At the ML-r2SCAN+rVV10 with HSE06 band edges level, a magnesium-for-scandium substitution in rhombohedral scandium indium selenide ScInSe₂ (R3m) (defect formation energy minimized over growth conditions) (remark: further charges may be stable) shows a defect formation energy at the valence band maximum (q = 0) of 0.3 eV.